It is well established that the ML-estimated band gap of SrZnIrO4 is 0.42 eV.

It is well established that the ML-estimated Young's modulus of CaC2N2Br2 is 26.2 gigapascals.